# Values estimated by a neural network for real and hypothetical materials (not first-principles results)

TiOs on amorphous HfO2 was studied in ML-DFT-r2SCAN (remark: a learned potential made the glass; this method failed a lab check), where its effective work function equals 3.80 eV.
crystalline Hf3VC4 on amorphous ZrO2 was studied in ML-DFT-r2SCAN (remark: a learned potential made the glass; this method failed a lab check), where its effective work function equals 4.17 eV.
Within ML-DFT-r2SCAN, Ni3Zr on top of ZrO2, interfacial oxygen 7 nm⁻² (remark: a learned potential made the glass; this method failed a lab check) is found to have an effective work function of 4.18 eV.
Within ML-DFT-r2SCAN, ZnCd on amorphous HfO2 (remark: a learned potential made the glass; this method failed a lab check) is found to have an effective work function of 3.76 eV.
Ta3Sb on top of ZrO2, interfacial oxygen 7 nm⁻² was studied in ML-DFT-r2SCAN (remark: a learned potential made the glass; this method failed a lab check), where its effective work function equals 4.11 eV.
Within ML-DFT-r2SCAN, largely disordered Mo3Ca on top of HfO2 (remark: a learned potential made the glass; this method failed a lab check) is found to have an effective work function of 3.45 eV.
Re3Hf on amorphous SiO2 was studied in ML-DFT-r2SCAN (remark: a learned potential made the glass; this method failed a lab check), where its effective work function equals 3.94 eV.
crystalline MoPtN2 on top of HfO2, interfacial oxygen 7 nm⁻² was studied in ML-DFT-r2SCAN (remark: a learned potential made the glass; this method failed a lab check), where its effective work function equals 5.57 eV.
Within ML-DFT-r2SCAN, Cd on top of ZrO2, interfacial oxygen 2 nm⁻² (remark: a learned potential made the glass; this method failed a lab check) is found to have an effective work function of 4.44 eV.
Within ML-DFT-r2SCAN, MoTi on top of SiO2 (remark: a learned potential made the glass; this method failed a lab check) is found to have an effective work function of 3.88 eV.
Within ML-DFT-r2SCAN, crystalline TaYN2 on top of ZrO2 (remark: a learned potential made the glass; this method failed a lab check) is found to have an effective work function of 3.59 eV.
Within ML-DFT-r2SCAN, CuSc on top of SiO2 (remark: a learned potential made the glass; this method failed a lab check) is found to have an effective work function of 3.36 eV.
largely disordered Sr3Ir on amorphous HfO2 was studied in ML-DFT-r2SCAN (remark: a learned potential made the glass; this method failed a lab check), where its effective work function equals 3.27 eV.
Within ML-DFT-r2SCAN, ScTa on top of SiO2 (remark: a learned potential made the glass; this method failed a lab check) is found to have an effective work function of 3.35 eV.
Within ML-DFT-r2SCAN, MnSn on top of ZrO2 (remark: a learned potential made the glass; this method failed a lab check) is found to have an effective work function of 4.38 eV.
CaPb on top of HfSiO4 was studied in ML-DFT-r2SCAN (remark: a learned potential made the glass; this method failed a lab check), where its effective work function equals 3.67 eV.
PtGa on top of HfSiO4 was studied in ML-DFT-r2SCAN (remark: a learned potential made the glass; this method failed a lab check), where its effective work function equals 4.50 eV.
crystalline ScTiN2 on amorphous ZrO2 was studied in ML-DFT-r2SCAN (remark: a learned potential made the glass; this method failed a lab check), where its effective work function equals 3.66 eV.
Within ML-DFT-r2SCAN, PbSc3 on top of HfSiO4 (remark: a learned potential made the glass; this method failed a lab check) is found to have an effective work function of 3.68 eV.
crystalline PtW on top of ZrO2, interfacial oxygen 2 nm⁻² was studied in ML-DFT-r2SCAN (remark: a learned potential made the glass; this method failed a lab check), where its effective work function equals 4.49 eV.
Within ML-DFT-r2SCAN, TaW on top of Al2O3 (remark: a learned potential made the glass; this method failed a lab check) is found to have an effective work function of 3.93 eV.
crystalline MgAlN2 on top of ZrO2 was studied in ML-DFT-r2SCAN (remark: a learned potential made the glass; this method failed a lab check), where its effective work function equals 3.80 eV.
Within ML-DFT-r2SCAN, Sb3W on top of HfSiO4 (remark: a learned potential made the glass; this method failed a lab check) is found to have an effective work function of 4.74 eV.
AuTc on top of HfSiO4 was studied in ML-DFT-r2SCAN (remark: a learned potential made the glass; this method failed a lab check), where its effective work function equals 4.79 eV.